| formula | space group | system | theory | remark | transition level ε(1-/0) measured from the VBM [eV] |
|---|---|---|---|---|---|
| RbNdMo2O8 | Pbcn | interstitial H | ML-DFT-HSE06 | further charges may be stable; 4f levels left out | 4.78 |
| strontium hafnium tin oxide (Sr₄Hf₃SnO₁₂) | P1̄, triclinic | N_O | ML-DD-RSH-CAM | further charges may be stable | 3.32 |
| strontium indium phosphide (Sr₃In₂P₄) | C2/c, monoclinic | In_P | ML-DD-RSH-CAM | further charges may be stable | 0.85 |
| Ca₄As₂Te | I4̄2d, tetragonal | Ca_As | ML-r2SCAN with HSE06 band edges | further charges may be stable | 1.58 |
| calcium platinum tin oxide (Ca₂PtSnO₆) | P2₁/c, monoclinic | N_O | ML-DFT-HSE06 | further charges may be stable | 1.82 |
| SbS₂ | P2₁/c, monoclinic | S_Sb | ML-r2SCAN+rVV10 with HSE06 band edges | further charges may be stable | 0.48 |
| LaMg3Bi3 | R-3 | Zr on La's site | ML-r2SCAN+rVV10 with HSE06 band edges | further charges may be stable | 0.89 |
| caesium tungstate | C2/m, monoclinic | Pm_W | ML-DFT-HSE06 | further charges may be stable; 4f levels left out | 3.17 |
| strontia | Fm3̄m, cubic | C_O | ML-DFT-HSE06 | further charges may be stable | 3.38 |
| HfTiO4 | P2/c | Ti on Hf's site | ML-r2SCAN with HSE06 band edges | further charges may be stable | 3.48 |
| Rh2O3(II)-type gallia | - | C_O | ML-DFT-HSE06 | further charges may be stable | 3.10 |
| calcium scandium oxide | Cmcm, orthorhombic | Ir_Sc | ML-r2SCAN with HSE06 band edges | further charges may be stable | 3.50 |
| Cu₄SiP₈ | I4₁/a, tetragonal | O_P | ML-r2SCAN with HSE06 band edges | further charges may be stable | 1.12 |
| indium(II) selenide | R3m, rhombohedral | N_Se | ML-DFT-HSE06 | further charges may be stable | 0.27 |
| PrSmBi2O6 | P1 | interstitial Pr | ML-r2SCAN with HSE06 band edges | further charges may be stable; 4f levels left out | 2.76 |
| potassium sodium thorium fluoride (KNaThF₆) | P3̄, trigonal | Vac_Na | ML-r2SCAN with HSE06 band edges | further charges may be stable | 2.27 |
| CsTaSeS₂ | Cmc2₁, orthorhombic | Se_Ta | ML-r2SCAN with HSE06 band edges | further charges may be stable | 0.71 |
| Cd₂SnSiP₄ | I4̄, tetragonal | Ni_Sn | ML-DD-RSH-CAM | further charges may be stable | 0.48 |
| francium sodium scandium fluoride (Fr₂NaScF₆) | Fm3̄m, cubic | Sc_F | ML-r2SCAN with HSE06 band edges | further charges may be stable | 7.37 |
| copper indium aluminum telluride (Cu₂InAlTe₄) | I4̄, tetragonal | Si_Al | ML-r2SCAN+rVV10 with HSE06 band edges | further charges may be stable | 1.23 |
| Ba2ZnGe2O7 | P-421m | Li on Zn's site | ML-DFT-HSE06 | further charges may be stable | 0.92 |
| BN | F-43m | C on N's site | ML-DD-RSH-CAM | further charges may be stable | 1.58 |
| Ba2P2Se6 | P21/c | N on Se's site | ML-DFT-HSE06 | further charges may be stable | 0.86 |
| NaVS2 | R3m | V on S's site | ML-r2SCAN with HSE06 band edges | further charges may be stable | 1.21 |
| digold trioxide | Fdd2, orthorhombic | F_O | ML-r2SCAN with HSE06 band edges | further charges may be stable | 2.00 |
| strontium phosphide (SrP₂) | P2₁/c, monoclinic | S_P | ML-r2SCAN with HSE06 band edges | further charges may be stable | 0.89 |
| Sc₂CF₂ | P3̄m1, trigonal | P_C | ML-r2SCAN+rVV10 with HSE06 band edges | further charges may be stable | 1.86 |
| La-Cu-Bi compound La₃Cu₃Bi₄ | I4̄3d, cubic | Mg_La | ML-r2SCAN+rVV10 with HSE06 band edges | further charges may be stable | 0.00 |
| lithium magnesium silicide (Li₂MgSi) | P4̄3m, cubic | Li_Mg | ML-DD-RSH-CAM | further charges may be stable | 0.01 |
| As2O5 | P21/m | As vacancy | ML-DFT-HSE06 | further charges may be stable | 2.26 |
| ZnGeSb2 | I-42d | C on Sb's site | ML-r2SCAN+rVV10 with HSE06 band edges | further charges may be stable | 0.01 |
| BaAg₂SnSeS₃ | P1, triclinic | N_S | ML-r2SCAN+rVV10 with HSE06 band edges | further charges may be stable | 0.03 |